ML-r2SCAN meta-GGA predicts that Ga4HI5NCl3 [Cmcm] has an E_form of -0.78 eV atom⁻¹.
ML-r²SCAN with HSE06's shift predicts that amorphous Hf54Cu46 oxide (remark: a learned potential made the glass; this method failed a lab check) has an estimated optical band gap (Tauc) of 4.02 eV.